These calculated values have been blurred a little, so none is exact

At the approximate HSE06 level, a nearest-neighbor pair of a copper interstitial and nitrogen in place of one oxygen atom in monoclinic HfO2 shows a neutral-state association energy of 4.76 eV.